Estimated by a model fitted to DFT

{"compound": "P63/mmc Ti2GaN(0001) on Fm-3m SrF2(111)", "method": "ML-r2SCAN+rVV10", "remark": "this method failed a lab check: work of separation", "work of separation [J m-2]": 0.64}